{"compound": "Ag7ScZrMg28Sb23", "space_group": "No. 147", "method": "ML-r2SCAN+rVV10", "predicted E_gap [eV]": 0.00}